A fitted model's guesses

| compound | symmetry | functional | remark | highest phonon wavenumber at q = 0 (without LO–TO splitting) [cm^-1] |
|---|---|---|---|---|
| monoclinic La₃PdZn | C2/m | ML-r2SCAN | without LO-TO splitting | 142 |
| tetragonal K₄Br₃ClO₁₂ | I4̄2m | ML-r2SCAN | without LO-TO splitting | 923 |
| orthorhombic Sr₂LaAlS₅ | Cmc2₁ | ML-r2SCAN+rVV10 | without LO-TO splitting | 499 |
| Rb2MnCl6 | Fm-3m | ML-r2SCAN+U | without LO-TO splitting | 339 |
| PbBrF3 | P-6m2 | ML-PBE0 | without LO-TO splitting | 436 |
| orthorhombic Na₂CdSiS₄ | P2₁2₁2₁ | ML-r2SCAN+rVV10 | without LO-TO splitting | 550 |
| orthorhombic PbTa₃O₆ | Immm | ML-r2SCAN | without LO-TO splitting | 736 |
| Ba8Sn3GeS12F8 | P42/mcm | ML-r2SCAN | without LO-TO splitting | 456 |
| monoclinic RaIn₂PdO₆ | P2₁/c | ML-r2SCAN | without LO-TO splitting | 638 |
| Ge2O3(TeO3) | P21 | ML-r2SCAN | without LO-TO splitting | 882 |
| hexagonal Ca₃InN₃ | P6₃/m | ML-r2SCAN | without LO-TO splitting | 576 |
| tetragonal ScAg₂Si₂ | I4/mmm | ML-r2SCAN | without LO-TO splitting | 500 |